Formula & Space group & Case & Theory & Remark & Result \\
\hline
Lu2 Mo1 O16 V2 W2 & Cm, no. 8 & neutral oxygen vacancy defect (Va_O), O-rich & ML-r2SCAN & - & formation energy 3.95 eV \\
Br4 Cl2 I6 Ta3 & Pmna, no. 53 & - & ML-r²SCAN+rVV10 & - & bulk modulus K 14.6 GPa \\
amorphous SiO2/HfO2 with an oxide layer of 75% B and 25% Al & - & - & ML-r2SCAN & a learned potential made the glass; this method failed a lab check; the HfO2 is largely crystalline & ΔV_th -0.107 V \\
InGaP2(110) with a Mo overlayer & - & - & ML-r2SCAN & - & interface energy E_int 0.98 J/m² \\
1L-HfSe2/Cu(111) & - & - & ML-r²SCAN+rVV10 with HSE06 band edges & this method failed a lab check & n-type Schottky barrier 0.17 eV \\
Sc2Ag2O2SeS & P4mm & - & ML-r2SCAN & - & static relative permittivity 32.7 \\
Cd5Be2O7 (cadmium beryllium oxide) & Cc, no. 9 & - & ML-r2SCAN & - & hole effective mass m_h* 2.39 m_0 \\
S2 Si1 Sr2 Te2 & P21/m, no. 11 & - & an ML model of an optimally tuned hybrid with spin-orbit coupling & - & predicted electronic band gap 2.40 eV \\
K2PbSe2 (potassium lead selenide) & P21/c, no. 14 & - & ML-r²SCAN+rVV10 & - & bulk modulus K 17.2 GPa \\
non-crystalline Ta–La–Ti–O (17.6 at.% Ta, 9.6 at.% La, 4.8 at.% Ti and 68 at.% O) & - & - & ML-HSE06 & a learned potential made the glass & predicted bandgap energy with band tails included 4.65 eV \\
P4/mmm TiAlN2(001) [rock salt (100)] on Fm-3m CeO2(111) & - & - & ML-r²SCAN+rVV10 with HSE06 band edges & this method failed a lab check & n-type Schottky barrier 0.86 eV \\
CoAu2Te5 (cobalt gold telluride) & C2/m, no. 12 & Co_Au–Au_Co double antisite, charge: 0 & ML-r2SCAN & - & antisite pair formation energy (nearby sites) 0.30 eV \\
Bi5 Cd2 Hg3 I5 O10 & C2, no. 5 & - & ML-r2SCAN & - & high-frequency dielectric constant ε_∞ (r2SCAN) 5.90 \\
non-crystalline GaGeTe (atomic ratio Ga:Ge:Te = 32:43:25) & - & - & ML-r²SCAN+rVV10 & a learned potential made the glass & E-modulus 60 GPa \\
Cs2Na2OBr2 & I4/mmm & - & ML-r²SCAN+rVV10 & - & hole effective mass m_h* 3.3 m_0 \\
Rh(111)/Ca-terminated CaZrO3(010) interface & - & - & ML-r²SCAN+rVV10 with HSE06 band edges & - & n-type Schottky barrier 2.37 eV \\